In place of calculations or measurements, all entries below give a machine-learned model's estimate of what the named method would yield. Some random noise has been added.

Our ML-hybrid DFT (HSE06) estimate of the binding energy of the complex for neutral defects (> 0 is attractive) for Br on O's site next to interstitial Mn in rhombohedral LaAlO3 (R-3c) is 0.3 eV.
ML-DFT (r2SCAN) predicts the work of separation for the interface between NiAl (110) and N-terminated TaN (10-12) (tungsten carbide type) containing sulfur at an areal density of 8.0 nm^-2 (remark: not checked against measurements) to be 0.31 J m⁻².
With ML-hybrid DFT (HSE06), the pairing energy for neutral pair from neutral constituents (energy cost of separating the pair) for Ca on Ti's site next to interstitial Ta in anatase TiO2 (I41/amd) is 4.4 eV.
For reference, the ML-DFT (r2SCAN) dopant segregation energy (best interface site relative to the semiconductor interior, negative if the interface is preferred) for tungsten at an interstitial site at the interface between ZrAg and Si (001) (remark: an idealized interface) is -3.42 eV.
At the ML-hybrid DFT (HSE06) level, the binding energy (positive if they attract) (between neutral defects) for the P–S complex (PSi–SSi) in zinc-blende SiGe (chemically ordered alloy) is about 0.1 eV.
ML-hybrid DFT (HSE06) | the rhenium-on-W substitution in the first coordination shell of an extra tantalum atom on the monolayer in 1L-WS2 (remark: all defects neutral) | defect-defect binding energy | 1.8 eV
